Learned estimates of DFT results for real and hypothetical materials (not calculations):

| formula | theory | interface dipole [eV] |
|---|---|---|
| Pnma NiSi(001) on Pm-3m CsAu(110) | ML-r2SCAN+rVV10 | 2.25 |